Machine-learning estimates, not calculations

δ-TaNi$_{3}$(100) with a cubic HoTl(110) overlayer; estimated r2SCAN+rVV10; work of separation: 3.3 J m-2
tetragonal Ag$_{2}$BaGeS$_{4}$(110) with a NaCl-type ThP(100) overlayer; estimated r2SCAN+rVV10 (remark: this method failed a lab check: work of separation); work of separation: 1.1 J m-2
Pm-3m TbMg(100) on Fm-3m Ca(100); estimated r2SCAN+rVV10; work of separation: 1.6 J m-2
orthorhombic Ir$_{2}$Si(001) with a trigonal PtSe$_{2}$(0001) overlayer; estimated r2SCAN+rVV10; work of separation: 1.3 J m-2